A fitted model's guesses (not calculations)

With ML-r2SCAN, we obtain for crystalline MoAlN2 on amorphous ZrO2 (remark: a learned potential made the glass; this method failed a lab check) an effective work function of 3.65 eV.